Values estimated by a neural network for possibly hypothetical materials

- bilayer CuI: ML-r2SCAN+rVV10 (remark: this method failed a lab check) work of separation 0.255 J/m²
- ReV/amorphous alumina: ML-r²SCAN (remark: a learned potential made the glass; this method failed a lab check) effective work function 4.03 eV
- Si0.61Mg0.26Sc0.13O1.68 glass: ML-r²SCAN (remark: a learned potential made the glass) formation energy -3.01 eV/atom
- Ga5HLa3Mn4O20 (Cm, monoclinic): ML-r2SCAN+U hole mass 5.6 m_e
- Sc4V4MoC10 (F-43m): ML-r²SCAN shear modulus 150 GPa
- bcc tantalum(111) with a cubic Pd13Te3(111) overlayer: ML-r2SCAN+rVV10 (remark: this method failed a lab check) work of separation 5.39 J/m²
- BaSr2Cd3W2O12 (R3): ML-r²SCAN (remark: without LO-TO splitting) top optical phonon 832 cm⁻¹
- ordered AgGa0.5Al0.5Te2 (I-4, tetragonal), magnesium dopant on an aluminum site, in the growth regime where the defect forms most readily: ML-r2SCAN+rVV10 with HSE06 band edges (remark: further charges may be stable) formation energy with Fermi level in mid gap 0.08 eV
- Bi12Rh3Ti (01-15) surface (R-3, rhombohedral): ML-r²SCAN work function 4.15 eV
- As3Hf2Si (P-4m2, tetragonal): ML-r²SCAN shear modulus 65 GPa
- HgO14P4Ru2 (P-1, triclinic): ML-r²SCAN predicted band gap 0.44 eV
- AuBrK4O (Cmcm, orthorhombic): ML-HSE energy of formation -1.01 eV per atom